Q: What does ML-r²SCAN with HSE06 band edges give for a native Ba interstitial in RbBaF3 (space group P63/mmc) (remark: further charges may be stable)?
A: The transition level above valence band (+1/0) is 7.43 eV.

Task: estimate the ML-r²SCAN with HSE06 band edges result for a Br-for-O substitution in Ge(SeO3)2 (space group P21/c) (remark: further charges may be stable).
Answer: transition level above valence band (+1/0) 2.88 eV

Q: What does ML-HSE06 give for Al on Zn's site in CaZn2As2 (space group P-3m1) (remark: further charges may be stable)?
A: The transition level above valence band (+1/0) is 1.29 eV.

Q: What does ML-HSE06 give for a S-for-O substitution in aluminium molybdate (Al2Mo3O12) (space group Pba2) (remark: further charges may be stable)?
A: The transition level above valence band (+1/0) is 1.77 eV.